A fitted model's guesses for known or invented materials (not calculations):

ML-HSE06 gives Li_Mg in Mg2CuSi2AgAu2Se8 (Cmc21) (remark: further charges may be stable) a transition level above valence band (0/-1) of 0.09 eV.

ML-DD-RSH-CAM gives Nb on Na's site in Na3NbS4 (P-43m) (remark: further charges may be stable) a transition level above valence band (0/-1) of 4.49 eV.

ML-HSE06 predicts that S_Mg in Li2Mg2SeS3 (R3) (remark: further charges may be stable) has a transition level above valence band (0/-1) of 1.55 eV.

ML-r2SCAN+rVV10 with HSE06 band edges predicts that W_Nb in K3NbSe4 (Pnma) (remark: further charges may be stable) has a transition level above valence band (0/-1) of 2.49 eV.

ML-r2SCAN+rVV10 with HSE06 band edges predicts that V_Be in AgBe2AlTe4 (I-4) (remark: further charges may be stable) has a transition level above valence band (0/-1) of 0.26 eV.

ML-HSE06 predicts that H_i in SrO3 (Aea2) (remark: further charges may be stable) has a transition level above valence band (0/-1) of 1.06 eV.

ML-HSE06 predicts that Zn_Ga in ordered Ga0.75Al0.25P (I-42m) (remark: further charges may be stable) has a transition level above valence band (0/-1) of 0.04 eV.

ML-HSE06 predicts that Zn_Ga in AlGaP6N12 (C2/c) (remark: further charges may be stable) has a transition level above valence band (0/-1) of 0.47 eV.

ML-HSE06 gives Al on Sc's site in YScO3 (P63cm) (remark: further charges may be stable) a transition level above valence band (0/-1) of 4.70 eV.

ML-DD-RSH-CAM gives N_O in K3VO3Se (P21/m) (remark: further charges may be stable) a transition level above valence band (0/-1) of 2.51 eV.

ML-HSE06 gives interstitial H in Cs3AgTe2 (Ibam) (remark: further charges may be stable) a transition level above valence band (0/-1) of 1.38 eV.

ML-DD-RSH-CAM gives V_Se in Ag2GaRhSe4 (I-4) (remark: further charges may be stable) a transition level above valence band (0/-1) of 0.98 eV.

ML-r2SCAN with HSE06 band edges gives H_i in Cu2WO4 (P-1) (remark: further charges may be stable) a transition level above valence band (0/-1) of 1.96 eV.

ML-HSE06 gives N_O in Tm2MoO6 (C2/c) (remark: further charges may be stable; 4f levels left out) a transition level above valence band (0/-1) of 1.45 eV.

ML-r2SCAN with HSE06 band edges predicts that C on P's site in MnP4 (Cc) (remark: further charges may be stable) has a transition level above valence band (0/-1) of 0.62 eV.

ML-HSE06 predicts that Nb vacancy in Bi7NbAs8S24 (P2/c) (remark: further charges may be stable) has a transition level above valence band (0/-1) of 0.50 eV.

ML-HSE06 predicts that V_O in Sr6ScAl(GaO3)6 (R-3) (remark: further charges may be stable) has a transition level above valence band (0/-1) of 5.22 eV.

ML-HSE06 predicts that Pt on Nb's site in GaNb3N6 (Cm) (remark: further charges may be stable) has a transition level above valence band (0/-1) of 1.14 eV.

ML-HSE06 predicts that H_i in Hg2SBrCl (C2/m) (remark: further charges may be stable) has a transition level above valence band (0/-1) of 2.34 eV.

ML-HSE06 gives N_Te in ordered Ba0.5Ca0.5Te2 (P4/nbm) (remark: further charges may be stable) a transition level above valence band (0/-1) of 0.03 eV.

ML-HSE06 gives Ge_As in arsenic trisulfide (P-1) (remark: further charges may be stable) a transition level above valence band (0/-1) of 0.92 eV.

ML-r2SCAN+rVV10 with HSE06 band edges predicts that Mg on Al's site in AlSb (P63mc) (remark: further charges may be stable) has a transition level above valence band (0/-1) of 0.04 eV.

ML-r2SCAN with HSE06 band edges predicts that Ru_Li in lithium phosphate (Pmn21) (remark: further charges may be stable) has a transition level above valence band (0/-1) of 6.00 eV.

ML-HSE06 predicts that Ir on Sr's site in SrF2 (Pnma) (remark: further charges may be stable) has a transition level above valence band (0/-1) of 6.46 eV.

ML-r2SCAN with HSE06 band edges predicts that N_O in TlSbO4 (P21/c) (remark: further charges may be stable) has a transition level above valence band (0/-1) of 1.74 eV.

ML-HSE06 predicts that Ni_Ge in BaGeSiS4 (P21/m) (remark: further charges may be stable) has a transition level above valence band (0/-1) of 2.11 eV.

ML-HSE06 predicts that Li on Cd's site in Cd3ZnS4 (P-43m) (remark: further charges may be stable) has a transition level above valence band (0/-1) of 0.24 eV.

ML-HSE06 gives S on In's site in In7Ag7TeSeS14 (Pna21) (remark: further charges may be stable) a transition level above valence band (0/-1) of 0.46 eV.

ML-HSE06 predicts that N_Mg in SrMgMo2N4 (P-3m1) (remark: further charges may be stable) has a transition level above valence band (0/-1) of 0.24 eV.

ML-r2SCAN+rVV10 with HSE06 band edges predicts that Te_Sb in Al8Sb2TeSe6S4 (C2) (remark: further charges may be stable) has a transition level above valence band (0/-1) of 1.72 eV.

ML-DD-RSH-CAM gives N on O's site in AgSnO(AsO4) (C2/c) (remark: further charges may be stable) a transition level above valence band (0/-1) of 2.24 eV.

ML-r2SCAN+rVV10 with HSE06 band edges gives Cd_Te in cadmium telluride (P63mc) (remark: further charges may be stable) a transition level above valence band (0/-1) of 1.53 eV.